Approximate values from a learned model for possibly hypothetical materials (not simulated directly)

ML-r2SCAN meta-GGA run on Pd8Pt2Bi in C2/m finished: energy width ΔE of the hyperbolic window = 0.000 eV
ML-r2SCAN meta-GGA run on Hf6Mg3Ta3N4O8 in P3m1 finished: energy width ΔE of the hyperbolic window = 0.347 eV
ML-r2SCAN meta-GGA run on Ca2Pd4AlSn3 in P-4m2 finished: energy width ΔE of the hyperbolic window = 0.000 eV
ML-r2SCAN+rVV10 run on CaLaSe2 in I41/amd finished: energy width ΔE of the hyperbolic window = 0.000 eV
ML-r2SCAN meta-GGA run on MgTiNiPd in R3m finished: energy width ΔE of the hyperbolic window = 0.000 eV
ML-r2SCAN meta-GGA run on Y2PdIr2 in P4/mbm finished: energy width ΔE of the hyperbolic window = 0.000 eV
ML-r2SCAN meta-GGA run on ZnCu4AgPd9Pt9 in P-6m2 finished: energy width ΔE of the hyperbolic window = 0.000 eV
ML-r2SCAN meta-GGA run on LaYZnPdPt in P4mm finished: energy width ΔE of the hyperbolic window = 0.000 eV
ML-r2SCAN meta-GGA run on Ni3AuGe6 in R-3m finished: energy width ΔE of the hyperbolic window = 0.000 eV
ML-r2SCAN meta-GGA run on Y3Mg12Al6InAg2 in P21/c finished: energy width ΔE of the hyperbolic window = 0.000 eV
ML-r2SCAN meta-GGA run on YMg2Pt9 in R-3m finished: energy width ΔE of the hyperbolic window = 0.000 eV
ML-r2SCAN meta-GGA run on Sr2Si3As9Au2 in P4/nmm finished: energy width ΔE of the hyperbolic window = 0.139 eV